Machine-learning estimates, not calculations

surrogate r2SCAN+rVV10 predicts that cubic Ca(110)/C15 MgCu₂(110) has an interfacial work of separation of 1.99 J/m².
surrogate r2SCAN+rVV10 predicts that Fd-3m HfW2(111) on Pm-3m LaCd(100) has an interfacial work of separation of 3.08 J/m².
surrogate r2SCAN+rVV10 predicts that C15 ZrW₂(111)/hcp Os(0001) has an interfacial work of separation of 6.42 J/m².
surrogate r2SCAN+rVV10 gives fcc Pt(110)/monoclinic SrAl₄O₇(110) (remark: this method failed a lab check: work of separation) an interfacial work of separation of 1.9 J/m².